Surrogate-model predictions

1. 2H-WS2, molybdenum-carbon pair (MoW–CS): ML-predicted hybrid DFT (HSE06) (remark: shallow levels aren't counted) E(0/-) - E_VBM 0.54 eV
2. InGaZnO4 (P2/m, No. 10), iron-calcium pair (FeZn–CaZn), ordered alloy phase: surrogate hybrid DFT (HSE06) (remark: shallow levels aren't counted) E(+/0) - E_VBM 2.18 eV
3. rhombohedral perovskite LaAlO3, tantalum-germanium pair (TaAl–GeAl): surrogate hybrid DFT (HSE06) pairing energy ((Ge(Al)-Ta(Al))^{×} from Ge(Al)^{×} + Ta(Al)^{×}, positive means attraction) 0.27 eV
4. AlAs, diffusion of the Cl(As)-V(As) complex, singly negative: ML-estimated DFT (r2SCAN) migration barrier 2.73 eV
5. monoclinic ZrO2, nitrogen-silicon pair (N(i)–Si(Zr)): ML-hybrid DFT (HSE06) (remark: shallow levels aren't counted) E(2+/+) - E_VBM 2.21 eV
6. m-HfO2, fluorine-beryllium pair (FO–BeHf): ML-predicted hybrid DFT (HSE06) (remark: shallow levels aren't counted) E(+/-) - E_VBM 1.13 eV
7. C (Fd-3m, No. 227), hydrogen-phosphorus pair (H(i)–P(C)): estimated hybrid DFT (HSE06) pairing energy ((P(C)-H(i))^{••} from P(C)^{•} + H(i)^{•}, positive means attraction) -1.22 eV
8. alpha-Al2O3 (R-3c, No. 167), titanium-scandium pair (TiAl–ScAl): ML-hybrid DFT (HSE06) (remark: shallow levels aren't counted) E(+/0) - E_VBM 4.07 eV